Surrogate-model predictions for real and hypothetical materials (not calculations)

| crystal | space group | functional | result |
|---|---|---|---|
| Ag2SrSiSeS3 | P1, triclinic | ML-DFT-HSE06 | low-frequency dielectric constant 12.3 |
| La2RhGa8 intermetallic | P4/mmm, tetragonal | ML-DFT-r2SCAN | bulk modulus B0 74 GPa |